| Formula | Symmetry | System | Theory | Result |
|---|---|---|---|---|
| cubic Cu3MoO6 | Pa-3, cubic | T = 300 K | ML-r²SCAN | Wigner coherence term as a percentage of total κ_L 41 |
| tetragonal AgAlGeO4 | I-4, tetragonal | - | ML-r²SCAN | largest shear component of the piezoelectric strain tensor 12 pC/N |
| trigonal BaRhRuO6 | P312, trigonal | - | ML-r²SCAN | ρ_calc 5.5 g cm⁻³ |
| Ga5Ge5As2P3Se5 | P3m1 | - | ML-HSE | reflectance in the transparent region below the gap 0.25 |